Machine-learning estimates, not calculations

1. V₂AlC(101̄0)/Y₃Ge₅(010): surrogate r2SCAN+rVV10 work of separation 1.83 J m⁻²
2. FeNi₃(110)/VH₂(110): surrogate r2SCAN+rVV10 work of separation 3.8 J m⁻²
3. PdCu₃(100)/NbPd₃(001): surrogate r2SCAN+rVV10 work of separation 3.92 J m⁻²
4. LaMg(111)/ZrRu(100): surrogate r2SCAN+rVV10 work of separation 3.8 J m⁻²
5. F-43m LiAlSi(100) on P63/mmc LaSeF(10-10): surrogate r2SCAN+rVV10 work of separation 1.14 J m⁻²
6. Fm-3m Co2FeAl(100) on Pmmn CuTe(001): surrogate r2SCAN+rVV10 work of separation 1.99 J m⁻²
7. Ru₂Si(010)/Nb₃Te₄(101̄0): surrogate r2SCAN+rVV10 work of separation 2.1 J m⁻²
8. NbGa₃(101)/WSi₂(110): surrogate r2SCAN+rVV10 work of separation 3.25 J m⁻²
9. YScO₃(100)/cubic ZnS(100): surrogate r2SCAN+rVV10 work of separation 0.95 J m⁻²
10. Lu(0001)/triclinic HfZrO₄(110) [baddeleyite (110)]: surrogate r2SCAN+rVV10 (remark: this method failed a lab check: work of separation) work of separation 2.32 J m⁻²
11. Ir₂P(100)/PrPt₂(100): surrogate r2SCAN+rVV10 work of separation 4.29 J m⁻²
12. CoPt(001)/RuB₂(110): surrogate r2SCAN+rVV10 work of separation 4.48 J m⁻²
13. rhombohedral GeTe(112̄0)/MgCN₂(112̄0): surrogate r2SCAN+rVV10 work of separation 0.63 J m⁻²
14. Hf(101̄1)/Y₄C₅(010): surrogate r2SCAN+rVV10 work of separation 3.89 J m⁻²
15. Sn(100)/baddeleyite-type ZrO₂(111) stack: surrogate r2SCAN+rVV10 (remark: this method failed a lab check: a work of adhesion's change between two substrates) work of separation 0.46 J m⁻²
16. P63/mmc Ti(10-10) on P4/mmm TiAl(101): surrogate r2SCAN+rVV10 work of separation 3.9 J m⁻²
17. Bi₂Ir₂O₇(111)/TiSe₂(0001): surrogate r2SCAN+rVV10 work of separation 1.03 J m⁻²
18. NdCd(100)/cubic C(110): surrogate r2SCAN+rVV10 (remark: this method failed a lab check: work of separation) work of separation 3.76 J m⁻²
19. rhombohedral InSe(0001)/KI(100): surrogate r2SCAN+rVV10 work of separation 0.19 J m⁻²
20. P6/mmm YB2(10-10) on Cmcm HfSi2(010): surrogate r2SCAN+rVV10 work of separation 4.01 J m⁻²
21. W₅Si₃(100)/KHoS₂(0001): surrogate r2SCAN+rVV10 (remark: this method failed a lab check: work of separation) work of separation 0.4 J m⁻²
22. MoO₃(100)/MgGeO₃(110): surrogate r2SCAN+rVV10 work of separation 0.32 J m⁻²
23. P63/mmc Tm(0001) on Pm-3m ScPt3(100): surrogate r2SCAN+rVV10 work of separation 4.94 J m⁻²
24. V₃Sb(110)/BaGeF₆(011̄2): surrogate r2SCAN+rVV10 (remark: this method failed a lab check: work of separation) work of separation 1.58 J m⁻²
25. Ti₅Si₄(100)/Co₂FeAl(111): surrogate r2SCAN+rVV10 work of separation 4.7 J m⁻²
26. F-43m GaP(100) on Fm-3m PbF2(110): surrogate r2SCAN+rVV10 work of separation 0.62 J m⁻²
27. I4/mmm Bi2O2Se(112) on I4/mmm K2MgH4(001): surrogate r2SCAN+rVV10 work of separation 0.45 J m⁻²
28. δ-NbN(100)/LaGa₂(101̄2): surrogate r2SCAN+rVV10 work of separation 1.68 J m⁻²
29. GaSb(110)/CsF(100): surrogate r2SCAN+rVV10 work of separation 0.18 J m⁻²
30. TiIr₃(100)/Sb₂AsS₂(201̄): surrogate r2SCAN+rVV10 (remark: this method failed a lab check: work of separation) work of separation 2.67 J m⁻²
31. Hf₃Si₂(110)/tetragonal MoO₂(101): surrogate r2SCAN+rVV10 work of separation 3.95 J m⁻²
32. TiRu(111)/SmRh(111): surrogate r2SCAN+rVV10 work of separation 4.01 J m⁻²